| compound | symmetry | theory | result |
|---|---|---|---|
| Na2InBi | Fm-3m, #225 | ML-r2SCAN+rVV10 | free-carrier plasma frequency 3.01 eV |
| ordered Zr2.5Ti0.5N | Pmmm, #47 | ML-DFT (r2SCAN) | r2SCAN plasma frequency 2.80 eV |
| Ru3As2P | Pnma, #62 | ML-DFT (r2SCAN) | free-carrier plasma frequency 2.27 eV |
| CaTi4Sb2 | P4mm, #99 | ML-DFT (r2SCAN) | free-carrier plasma frequency 2.09 eV |